Surrogate-model predictions

KAlF4(001) [P4/mbm]/MnF2(100) [P42/mnm]; surrogate r2SCAN+rVV10; work per unit area to separate the interface into two free surfaces: 0.21 J m-2
Ru(0001) [P63/mmc]/Bi(01-12) [R-3m]; surrogate r2SCAN+rVV10; work per unit area to separate the interface into two free surfaces: 2.68 J m-2
Pt(111) [Fm-3m]/Sb2Te(0001) [P-3m1]; surrogate r2SCAN+rVV10; work per unit area to separate the interface into two free surfaces: 2.15 J m-2
I4/mcm RbN3(100) on R-3m RbSmO2(0001); surrogate r2SCAN+rVV10; work per unit area to separate the interface into two free surfaces: 0.35 J m-2
Pt(110) [Fm-3m]/Cs2P3(001) [Fmmm]; surrogate r2SCAN+rVV10 (remark: this method failed a lab check: work of separation); work per unit area to separate the interface into two free surfaces: 0.67 J m-2
IrSi(011) [Pnma]/PdTe2(0001) [P-3m1]; surrogate r2SCAN+rVV10; work per unit area to separate the interface into two free surfaces: 1.3 J m-2
VTc(111) [Pm-3m]/SrTa2O6(101) [Pnma]; surrogate r2SCAN+rVV10 (remark: this method failed a lab check: work of separation); work per unit area to separate the interface into two free surfaces: 1.45 J m-2
IrO2(100) [P42/mnm]/V2GaC(0001) [P63/mmc]; surrogate r2SCAN+rVV10; work per unit area to separate the interface into two free surfaces: 5.79 J m-2